Properties predicted by machine learning for real and hypothetical materials:

formula	space group	system	method	ionization energy [eV]
CaSn2S3	P-3m1	(10-12) surface, from the bulk band edges	ML-DFT-r2SCAN	3.8
Si8H4O4Sr	R3	(0001) surface, from the bulk band edges	ML-DFT-HSE06	5.0
CaMn(SeO4)2	R-3	(10-14) surface, from the bulk band edges	ML-DFT-HSE06	8.1
Cs2SnO3	Cmc21	(100) surface, from the bulk band edges	ML-DFT-r2SCAN	3.7
Ge3Sb2Se6	R-3m	(01-18) surface, from the bulk band edges	ML-r2SCAN+rVV10	4.4
ordered SnZr0.75Ti0.25O3	I4mm	(100) surface, from the bulk band edges	ML-DFT-HSE06	5.5
Cu2Zn7O9	P-1	(1-21) surface, from the bulk band edges	ML-DFT-HSE06	6.4
Rb2MoO4	Pnma	(001) surface, from the bulk band edges	ML-DFT-HSE06	6.9
C2H8INS	P21/c	(30-2) surface, from the bulk band edges	ML-DFT-r2SCAN	5.8
TaBiTe3RuO12	I-42m	(001) surface, from the bulk band edges	ML-DFT-HSE06	5.6
Sc4N2Se3	P21/c	(001) surface, from the bulk band edges	ML-DFT-HSE06	6.1
Ca(N3)2	Fddd	(001) surface, from the bulk band edges	ML-DFT-HSE06	8.1